Predictions of a model fitted to DFT for possibly hypothetical materials (not calculations):

ML-DFT-r2SCAN run on rhombohedral RhCoO3 in R3c, No. 161, temperature: 300 finished: mean lattice thermal conductivity with one isotope of each element at 300 K by the Boltzmann equation in r2SCAN = 46 W/(m K)
ML-DFT-r2SCAN run on orthorhombic Nb3N5 in Cmcm, No. 63, T = 300 K finished: isotopically pure lattice thermal conductivity = 13.1 W/(m K)
ML-DFT-r2SCAN run on CsAgIn2Te4 in C2/c finished: mean lattice thermal conductivity with one isotope of each element at 300 K by the Boltzmann equation in r2SCAN = 0.318 W/(m K)
ML-r2SCAN+rVV10 run on monoclinic Ba2P2Se6 in P21/c, No. 14, T = 300 K finished: isotopically pure lattice thermal conductivity = 1.06 W/(m K)
ML-r2SCAN+rVV10 run on Hg2GeS4 in I-42m finished: mean lattice thermal conductivity with one isotope of each element at 300 K by the Boltzmann equation in r2SCAN = 0.67 W/(m K)
ML-r2SCAN+rVV10 run on triclinic In4Sr3Ba3Sb8 in P-1, No. 2, T = 300 K finished: isotopically pure lattice thermal conductivity = 0.83 W/(m K)
ML-DFT-r2SCAN run on orthorhombic GaTaMgSrO6 in Pnma, No. 62, temperature: 300 finished: mean lattice thermal conductivity with one isotope of each element at 300 K by the Boltzmann equation in r2SCAN = 4.3 W/(m K)
ML-DFT-r2SCAN run on TiZn15Ga2S2O18 in P63mc finished: mean lattice thermal conductivity with one isotope of each element at 300 K by the Boltzmann equation in r2SCAN = 17.7 W/(m K)
ML-DFT-r2SCAN run on monoclinic GaSmK2P4S13 in P21, No. 4 finished: mean lattice thermal conductivity with one isotope of each element at 300 K by the Boltzmann equation in r2SCAN = 0.50 W/(m K)
ML-r2SCAN+rVV10 run on monoclinic SnLa2Se4 in C2/m, No. 12, T = 300 K finished: isotopically pure lattice thermal conductivity = 0.89 W/(m K)
ML-DFT-r2SCAN run on tetragonal RhSbO4 in I41/amd, No. 141, temperature: 300 finished: mean lattice thermal conductivity with one isotope of each element at 300 K by the Boltzmann equation in r2SCAN = 21.8 W/(m K)
ML-DFT-r2SCAN run on Cu2HgSiSe3S in Cm finished: mean lattice thermal conductivity with one isotope of each element at 300 K by the Boltzmann equation in r2SCAN = 1.23 W/(m K)
ML-r2SCAN+rVV10 run on Y2PtSe4 in P-1, at 300 K finished: isotopically pure lattice thermal conductivity = 2.83 W/(m K)
ML-r2SCAN+rVV10 run on tetragonal Al4Sr3Ba3P8 in I-4m2, No. 119, T = 300 K finished: isotopically pure lattice thermal conductivity = 2.01 W/(m K)
ML-DFT-r2SCAN run on rhombohedral Zn2Ca5GeO9 in R-3, No. 148, T = 300 K finished: isotopically pure lattice thermal conductivity = 3.3 W/(m K)
ML-r2SCAN+rVV10 run on rhombohedral CdMgTeS in R3m, No. 160 finished: mean lattice thermal conductivity with one isotope of each element at 300 K by the Boltzmann equation in r2SCAN = 7.2 W/(m K)